Estimates for ideal, clean interfaces

[ML-r2SCAN+rVV10] cubic Ca(110) grown on cubic SrCl2(110) (remark: this method failed a lab check: work of separation): work of separation W_sep = 0.5 J/m2
[ML-r2SCAN+rVV10] TiAl-terminated Ti3AlN(111) with a CoAl(110) overlayer (remark: this method has passed no lab check, and failed one on pairs that react): work of separation W_sep = 4.22 J/m2
[ML-r2SCAN+rVV10] Cmcm Sr3Sn2O7(100) on I-4 ZnAl2Te4(100): work of separation W_sep = 0.33 J/m2
[ML-r2SCAN+rVV10] Fm-3m Rh(100) on Pnnm OsP2(101) (remark: this method failed a lab check: work of separation): work of separation W_sep = 4.15 J/m2